Estimates for ideal, clean interfaces

| formula | method | remark | result |
|---|---|---|---|
| hexagonal PtSn(10-10) covered by cubic SrTl(110) | ML-r²SCAN+rVV10 | - | separation work 1.91 J/m² |
| cubic YIr2(110) covered by cubic LaPd3(110) | ML-r²SCAN+rVV10 | - | separation work 3.66 J/m² |
| chalcopyrite silver gallium telluride (110) covered by cubic Sc3InN(110) | ML-r²SCAN+rVV10 | this method failed a lab check: work of separation | separation work 2.17 J/m² |
| rhombohedral barium hexafluorosilicate (11-20) covered by tetragonal copper dialuminide (110) | ML-r²SCAN+rVV10 | this method failed a lab check: work of separation | separation work 0.45 J/m² |
| B2 TiTc(110) covered by cubic LaRh2(110) | ML-r²SCAN+rVV10 | - | separation work 3.94 J/m² |
| Pm-3m CuAu3(100) on I41/amd ScVO4(101) | ML-r²SCAN+rVV10 | this method failed a lab check: work of separation | separation work 0.94 J/m² |
| tetragonal manganese(II) fluoride (101) covered by rhombohedral indium fluoride (01-12) | ML-r²SCAN+rVV10 | - | separation work 1.27 J/m² |
| niobium(110) deposited on calcite-type magnesium carbonate (10−14) | ML-r²SCAN+rVV10 | this method failed a lab check: a work of adhesion's change between two substrates | ideal work of separation (W_sep) 0.75 J/m² |
| hexagonal PtSn(10-10) covered by AlB2-type yttrium disilicide (10-11) | ML-r²SCAN+rVV10 | - | separation work 1.57 J/m² |
| cubic yttrium nitride (100) covered by cubic zirconium dodecaboride (100) | ML-r²SCAN+rVV10 | this method failed a lab check: work of separation | separation work 1.99 J/m² |
| Pm-3m NbIr3(111) on I4/mcm Pt3Ge(101) | ML-r²SCAN+rVV10 | - | separation work 4.65 J/m² |
| orthorhombic dicalcium silicide (001) covered by trigonal silicon ditelluride (0001) | ML-r²SCAN+rVV10 | this method failed a lab check: work of separation | separation work 1.2 J/m² |